Compound & Theory & Remark & Interfacial work of separation [J m-2] \\
\hline
bilayer Hf5As2Te4 & ML-r²SCAN+rVV10 & this method failed a lab check & 0.38 \\
double-layer TaRuSe4 & ML-r²SCAN+rVV10 & this method failed a lab check & 0.36 \\
P bilayer & ML-r²SCAN+rVV10 & this method failed a lab check & 0.37 \\
double-layer Ni2AsTe2 & ML-r²SCAN+rVV10 & this method failed a lab check & 0.38 \\
double-layer TaRhS4 & ML-r²SCAN+rVV10 & this method failed a lab check & 0.33 \\
double-layer Zr3HfS8 & ML-r²SCAN+rVV10 & this method failed a lab check & 0.28 \\
double-layer Bi2Te3 & ML-r²SCAN+rVV10 & this method failed a lab check & 0.30 \\
bilayer SbPO3 & ML-r²SCAN+rVV10 & this method failed a lab check & 0.32 \\